ML estimates for materials that may not exist (not simulated directly)

monoclinic Mg6Sc16Co2Ir3 [C2/m] | ML-DFT-r2SCAN | cohesive energy E_c 4.24 eV atom⁻¹
monoclinic BaPt2F6 [C2/m] | ML-DFT-r2SCAN | cohesive energy E_c 4.25 eV atom⁻¹